Machine-learning estimates, not calculations

When the LaSn₃ (111)/Zr (101̄1) interface is calculated with estimated r2SCAN+rVV10, the ideal work of separation is 2.8 J/m2.

When the Sc₂O₃ (110)/SnSe₂ (0001) interface is calculated with estimated r2SCAN+rVV10, the ideal work of separation is 0.5 J/m2.

We ran estimated r2SCAN+rVV10 on the Mo₃B₂ (110)/Cu (100) interface and found that its ideal work of separation is 4.2 J/m2.

We ran estimated r2SCAN+rVV10 on the Fe (100)/ScTe (101̄3) interface and found that its ideal work of separation is 2.9 J/m2.

When the In (110)/LaBO₃ (101) interface is calculated with estimated r2SCAN+rVV10 (remark: this method failed a lab check: work of separation), the ideal work of separation is 0.5 J/m2.

We ran estimated r2SCAN+rVV10 on P6/mmm ThIr5(10-10) on Pnma PdSi(111) and found that its ideal work of separation is 4.4 J/m2.

We ran estimated r2SCAN+rVV10 on the AuI (001)/Ba₅Ta₄O₁₅ (0001) interface and found that its ideal work of separation is 0.3 J/m2.

We ran estimated r2SCAN+rVV10 on the Co₂AlSi₂ (112̄0)/ZrOS (110) interface (remark: this method failed a lab check: work of separation) and found that its ideal work of separation is 1.4 J/m2.

We ran estimated r2SCAN+rVV10 on the bcc W (110)/YZn (111) interface and found that its ideal work of separation is 3.4 J/m2.

We ran estimated r2SCAN+rVV10 on the Fe₃Si (110)/NiAl (110) interface and found that its ideal work of separation is 4 J/m2.

When the TiSi (110)/Y₂C (101̄4) interface is calculated with estimated r2SCAN+rVV10, the ideal work of separation is 2.2 J/m2.

When the PrH₂ (110)/IrSi (010) interface is calculated with estimated r2SCAN+rVV10, the ideal work of separation is 2.3 J/m2.